# Neural-network predictions for known or invented materials

With ML-r²SCAN+rVV10, we obtain for Mn and Sb on each other's sites in MnSb2Te4 (C2/m) (charge: 0) a formation energy of a pair of neighbouring anti-site defects of 0.30 eV. With ML-r²SCAN+rVV10 with HSE06 band edges, we obtain for CuAu (101)/MgF2 (101) a barrier height Φ_Bn of 3.60 eV.